# Predictions of a model fitted to DFT for materials that may not exist (not first-principles results)

Hg2SiO4 (Pnma), at 300 K
functional: ML-r²SCAN+U
median speed of heat-carrying phonons: 1.5 km/s

Sr4CdSi2N6 (Fddd), at 300 K
functional: ML-r2SCAN meta-GGA
median speed of heat-carrying phonons: 2.5 km/s